# Surrogate-model predictions for real and hypothetical materials (not first-principles results)

We ran ML-DFT-r2SCAN on Hf2Ni7 in No. 61 and found that its D(E_F) is 0.697 per eV per atom.
When LaRuIrSi2 in No. 119 is calculated with ML-DFT-r2SCAN, the D(E_F) is 0.355 per eV per atom.
We ran ML-DFT-r2SCAN on La4Cu3O4W4 in I-42m and found that its D(E_F) is 0.368 per eV per atom.
We ran ML-DFT-r2SCAN on La5Hf5Mn4Cu3Pd in No. 12 and found that its D(E_F) is 0.79 per eV per atom.